Estimated by a model fitted to DFT

ML-predicted r2SCAN+rVV10 gives the Cr3C2(001)/SrGa4(112) interface an interfacial work of separation of 2.67 J/m².
ML-predicted r2SCAN+rVV10 predicts that P213 CoSi(110) on Pm-3m SrMg(110) has an interfacial work of separation of 2.26 J/m².
ML-predicted r2SCAN+rVV10 predicts that the ZnGeO3(0001)/GaSb(111)A interface has an interfacial work of separation of 0.83 J/m².
ML-predicted r2SCAN+rVV10 gives the Sc2C(0001)/Dy(10-10) interface an interfacial work of separation of 1.97 J/m².
ML-predicted r2SCAN+rVV10 predicts that the BaF2(111)/GdNbO4(010) interface has an interfacial work of separation of 0.76 J/m².
ML-predicted r2SCAN+rVV10 gives the Ca(111)/MoP2(010) interface an interfacial work of separation of 2.31 J/m².
ML-predicted r2SCAN+rVV10 gives the SrZn2As2(0001)/Si2N2O(110) interface an interfacial work of separation of 1.3 J/m².
ML-predicted r2SCAN+rVV10 predicts that the FePt(101)/TbAsO4(100) interface (remark: this method failed a lab check: work of separation) has an interfacial work of separation of 1.02 J/m².
ML-predicted r2SCAN+rVV10 gives the ZrGe2(010)/Cs2S3(010) interface (remark: this method failed a lab check: work of separation) an interfacial work of separation of 0.74 J/m².
ML-predicted r2SCAN+rVV10 gives the TiB2(0001)/MgB9N(01-15) interface (remark: this method failed a lab check: work of separation) an interfacial work of separation of 5.2 J/m².
ML-predicted r2SCAN+rVV10 gives the MoB(001)/FeGa3(101) interface (remark: this method failed a lab check: work of separation) an interfacial work of separation of 3.2 J/m².
ML-predicted r2SCAN+rVV10 gives the Ca4Al6O13(100)/GaSb(100) interface an interfacial work of separation of 0.74 J/m².
ML-predicted r2SCAN+rVV10 gives the Ag(001)/BeO(10−10) interface (remark: this method failed a lab check: a work of adhesion's change between two substrates) an interfacial work of separation of 0.58 J/m².
ML-predicted r2SCAN+rVV10 gives Fm-3m CaF2(110) on P4/nmm Ba2OTe(001) an interfacial work of separation of 0.35 J/m².
ML-predicted r2SCAN+rVV10 predicts that the NiTe2(0001)/Ta3B2(100) interface has an interfacial work of separation of 2.23 J/m².
ML-predicted r2SCAN+rVV10 predicts that the ScTe(10-11)/Ni(111) interface has an interfacial work of separation of 3.06 J/m².